Surrogate-model predictions

Within surrogate r2SCAN+rVV10, the hexagonal GaN(11-20)/CaHCl(001) interface is found to have a W_sep of 0.9 J m-2.

the interface between Ni(111) and N-terminated TaN(10−12) (tungsten carbide type) was studied in surrogate r2SCAN+rVV10 (remark: this method has passed no lab check, and failed one on pairs that react), where its W_sep equals 2.9 J m-2.